Ag2MgIn2S5 (Cm); ML-r2SCAN; largest longitudinal e 0.40 C/m²
RbPN$_2$ (I-42d); ML-r2SCAN; largest longitudinal e 0.20 C/m²
Ge3P4 (P31c); ML-r2SCAN; largest longitudinal e 0.14 C/m²
AgBi$_5$Te$_8$ (F-43m); ML-r²SCAN+rVV10 and r²SCAN; largest longitudinal e 0.01 C/m²